Predictions of a model fitted to DFT for possibly hypothetical materials:

[ML-r²SCAN and HSE06] IrPa(PO4)3 (P1): static dielectric constant = 8.5
[ML-DFT-r2SCAN] CaSeO3 (Pnma, No. 62): static dielectric constant = 8.9